A fitted model's guesses for real and hypothetical materials:

Within ML-r2SCAN, the (11-2) surface of Zr2ZnGa3 (Cm) is found to have a surface energy of 1.48 J/m^2.